Compound  Theory  Areal energy density of the interface [J/m²]
YSi on BAs(001)  ML-r²SCAN  0.0
PtSn4 on Ge(111)  ML-r²SCAN  0.6
Ir on AlAs(110)  ML-r²SCAN  0.8
RhO2 on ZnO(000-1)  ML-r²SCAN  1.5
CoAl on GaN(000-1)  ML-r²SCAN  1.1
Hf on ZnSe(110)  ML-r²SCAN  -0.3
Hf5Ga3 on AlGaAs2(001)  ML-r²SCAN  0.2
HfH2 on CdZnTe2(001)  ML-r²SCAN  0.8
Hf2Ga on Ga2AsSb(001)  ML-r²SCAN  0.3
LaZn4 on diamond(100)  ML-r²SCAN  3.8
ErS on 6H-SiC(0001)  ML-r²SCAN  1.6
Yb3Ge5 on 3C-SiC(100)  ML-r²SCAN  2.0
RhAs on Si(111), with Se segregation  ML-r²SCAN  0.1
LaSi on c-BN(001)  ML-r²SCAN  3.0
V2AlC on InGaAs2(110)  ML-r²SCAN  0.7
PtSn on Ge(111)  ML-r²SCAN  0.5
CaPb3 on α-Ga2O3(0001)  ML-r²SCAN  -1.3
TiCu2Al on AlSb(110)  ML-r²SCAN  1.0
LuB2 on CdTe(001)  ML-r²SCAN  0.8
PdSb2 on Ge(111)  ML-r²SCAN  0.7
Cu3Se2 on ZnTe(001)  ML-r²SCAN  0.3
NbH2 on AlGaAs2(001)  ML-r²SCAN  1.0
ScPd on AlSb(001)  ML-r²SCAN  0.3
Cu2As on Si(110), with Mg segregation  ML-r²SCAN  0.4